According to ML-r²SCAN, Ca2Ga4MgNi3 [P-4m2, no. 115] has an absorption of a small sphere in water (700 to 1350 nm) of 4.3 μm²/μm³.